Estimates, from a fitted model

Columns: ML-estimated electrical resistivity [μΩ-cm]; ML-estimated highest zone-centre phonon frequency [cm⁻¹]; ML-estimated thermal conductivity [W/mK]
AsTi2Se2 | 196 325 5.9
TmMnRh4 | 57 274 15.6
MnP2Er | 163 364 7.8
Ba0.17Ca0.83RuO3 | 258 669 2.75
MnGe5 | 96 277 10.1
IrCr2As2 | 222 320 5.4
Eu3Ni4Sn13 (Pm-3n, #223) | 59 205 14.0
LiPtPd2 | 8.0 306 94
RhSn0.8B0.2 | 38.9 489 21.3
Mo3In7 | 77 234 5.2
HfGeO | 61 443 17.6
Al2SiMo3 | 137 470 7.7
Rh3B | 43.4 529 20.1
PtRhO2 | 8.1 698 114
Sb3W2 | 189 240 5.7
Er(AuAl)2 (I4/mmm) | 26.2 325 31.1